1. AuInSe2 [Cc]: ML-r2SCAN high-frequency dielectric constant 7.38
2. C$_{20}$H$_{28}$N$_{6}$O$_{6}$ [P$\bar{1}$, no. 2]: ML-HSE06, on the structure from r2SCAN electronic contribution to the relative permittivity at the HSE06 level 2.72
3. BeTe$_{3}$Zn$_{2}$ [I4/mmm, no. 139]: ML-HSE06 high-frequency dielectric constant 7.65
4. BiFr$_{2}$I$_{6}$Na [Fm$\bar{3}$m, no. 225]: ML-HSE06 high-frequency dielectric constant 4.14
5. Sr3Pa2I2Cl12 [R-3m]: ML-HSE06 high-frequency dielectric constant 3.07
6. NdS$_{3}$Se$_{3}$Y$_{3}$ [P2$_{1}$/m, no. 11]: ML-HSE06 high-frequency dielectric constant 6.42
7. F$_{6}$HgSr$_{2}$ [Immm, no. 71]: ML-r2SCAN ε$_{∞}$ (r2SCAN) 2.46
8. Fe$_{3}$Li$_{2}$O$_{5}$ [Cmcm, no. 63]: ML-HSE06 high-frequency dielectric constant 5.56